Machine-learning estimates, not calculations

| crystal | method | remark | interfacial work of separation [J m⁻²] |
|---|---|---|---|
| Imm2 Cu2GeTe3(121) on Pmn21 WTe2(001) | ML-r²SCAN+rVV10 | - | 0.23 |
| VIr₃(110) (Pm3̄m) grown on Cu(110) (Fm3̄m) | ML-r²SCAN+rVV10 | - | 4.13 |
| Ti₈C₅(011̄2) (R3̄m) grown on TbAs(100) (Fm3̄m) | ML-r²SCAN+rVV10 | - | 2.32 |
| R3m MoS2(0001) on I4/mmm La2O2Te(103) | ML-r²SCAN+rVV10 | - | 0.44 |
| W(110) (Im3̄m) grown on NaI(100) (Fm3̄m) | ML-r²SCAN+rVV10 | this method failed a lab check: work of separation | 0.49 |
| BaI₂(001) (Pnma) grown on ZnSiO₃(100) (C2/c) | ML-r²SCAN+rVV10 | - | 1.07 |
| CaAg(010) (Cmcm) grown on KLaTe₂(101̄4) (R3̄m) | ML-r²SCAN+rVV10 | this method failed a lab check: work of separation | 0.7 |
| Co₂FeGa(100) (Fm3̄m) grown on MoSe₂(0001) (P6₃/mmc) | ML-r²SCAN+rVV10 | this method failed a lab check: work of separation | 1.34 |
| NbAs₂(201̄) (C2/m) grown on LuN(100) (Fm3̄m) | ML-r²SCAN+rVV10 | this method failed a lab check: work of separation | 1.31 |
| Cu₃Al(100) (Pmmn) grown on FePd(001) (P4/mmm) | ML-r²SCAN+rVV10 | - | 3.46 |
| Fm-3m ThN(100) on I4/mmm Pt2Si(100) | ML-r²SCAN+rVV10 | - | 2.67 |
| Be(0001)/MnP-structured NiGe(210) interface | ML-r²SCAN+rVV10 | this method has passed no lab check, and failed one on pairs that react | 2.66 |
| HfH₂(101) (I4/mmm) grown on Si(111) (Fd3̄m) | ML-r²SCAN+rVV10 | this method failed a lab check: work of separation | 2.4 |
| LuRh₂(110) (Fd3̄m) grown on Pd₂B(101) (Pnnm) | ML-r²SCAN+rVV10 | - | 3.68 |
| Pm-3m LaAlO3(110) on Fddd Sc2Se3(001) | ML-r²SCAN+rVV10 | - | 1.42 |
| Ru(101̄0) (P6₃/mmc) grown on ZrSi₂(021) (Cmcm) | ML-r²SCAN+rVV10 | - | 4.68 |